Surrogate-model predictions

GaSb(100) [F-43m] on MgSiAs₂(101) [I-42d]
functional: ML-predicted r²SCAN+rVV10
work of separation: 1.1 J/m²

Fm-3m NiSi2(110) on Pm-3m YbHg(110)
functional: ML-predicted r²SCAN+rVV10
work of separation: 2.4 J/m²

Pt(110) [Fm-3m] on GdScO₃(100) [Pnma]
functional: ML-predicted r²SCAN+rVV10
remark: this method failed a lab check: work of separation
work of separation: 2.2 J/m²

Tc(0001) [P6₃/mmc] on KLaTe₂(0001) [R-3m]
functional: ML-predicted r²SCAN+rVV10
remark: this method failed a lab check: work of separation
work of separation: 0.4 J/m²

MnPt(101) [P4/mmm] on InN(11-20) [P6₃mc]
functional: ML-predicted r²SCAN+rVV10
remark: this method failed a lab check: work of separation
work of separation: 2 J/m²

IrO₂(100) [P4₂/mnm] on Nb₃B₂(111) [P4/mbm]
functional: ML-predicted r²SCAN+rVV10
work of separation: 5 J/m²

Fm-3m Ir2P(110) on C2/m Ti8Se3(001)
functional: ML-predicted r²SCAN+rVV10
work of separation: 3.9 J/m²

Ni₃S₂(10-11) [R32] on W₂B(211) [I4/mcm]
functional: ML-predicted r²SCAN+rVV10
work of separation: 3.1 J/m²

CaZrO₃(001) [Pnma] on CoCr₂O₄(100) [Fd-3m]
functional: ML-predicted r²SCAN+rVV10
work of separation: 2.2 J/m²

VTc(100) [Pm-3m] on VN(100) [Fm-3m]
functional: ML-predicted r²SCAN+rVV10
work of separation: 5.7 J/m²

Cu(100) [Fm-3m] on LiGa(111) [Fd-3m]
functional: ML-predicted r²SCAN+rVV10
work of separation: 1.7 J/m²

ZrW₂(110) [Fd-3m] on Al(111) [Fm-3m]
functional: ML-predicted r²SCAN+rVV10
work of separation: 4.3 J/m²